Machine-learning estimates, not calculations

P4/mmm MnAl(201) on P4/mmm MnIr(110) was studied in ML-predicted r²SCAN+rVV10, where its ideal work of separation (W_sep) equals 4 J/m2.
a film of cubic Li2Te (110) on cubic CdF2 (110) was studied in ML-predicted r²SCAN+rVV10, where its ideal work of separation (W_sep) equals 1.1 J/m2.
Within ML-predicted r²SCAN+rVV10, the Mg (0001)/CoSi (001) interface (remark: this method has passed no lab check, and failed one on pairs that react) is found to have a separation work of 2.2 J/m2.
a film of tetragonal Sm2O2Te (101) on cubic CaF2 (111) was studied in ML-predicted r²SCAN+rVV10, where its ideal work of separation (W_sep) equals 0.7 J/m2.
La(111) on Zr-ended ZrB2(0001) (aluminium diboride structure) was studied in ML-predicted r²SCAN+rVV10 (remark: this method has passed no lab check, and failed one on pairs that react), where its separation work equals 2.7 J/m2.
P63/mmc Co(0001) on C2221 BaNb2O6(001) was studied in ML-predicted r²SCAN+rVV10 (remark: this method failed a lab check: work of separation), where its ideal work of separation (W_sep) equals 1.5 J/m2.
the Co (0001)/Sr-terminated SrVO3 (001) interface was studied in ML-predicted r²SCAN+rVV10 (remark: this method has passed no lab check, and failed one on pairs that react), where its separation work equals 1.3 J/m2.
Within ML-predicted r²SCAN+rVV10, I41/amd Sn(100) on I-42d CuAlS2(101) (remark: this method failed a lab check: work of separation) is found to have an ideal work of separation (W_sep) of 0.5 J/m2.
Within ML-predicted r²SCAN+rVV10, a film of cubic Mo (100) on hexagonal SrPd5 (10-10) is found to have an ideal work of separation (W_sep) of 4.5 J/m2.
a film of hexagonal ZrTe (10-11) on rhombohedral GaGeTe (0001) was studied in ML-predicted r²SCAN+rVV10 (remark: this method failed a lab check: work of separation), where its ideal work of separation (W_sep) equals 0.9 J/m2.
Within ML-predicted r²SCAN+rVV10, Pnnm CrB4(001) on I4/mcm Mo5Si3(101) is found to have an ideal work of separation (W_sep) of 4.5 J/m2.
Within ML-predicted r²SCAN+rVV10, a film of rhombohedral Ni3S2 (10-11) on hexagonal InGaO3 (0001) (remark: this method failed a lab check: work of separation) is found to have an ideal work of separation (W_sep) of 0.6 J/m2.